Figure 3. Structure of Np3O5, whose ML-estimated heat of formation is -3.58 eV/atom.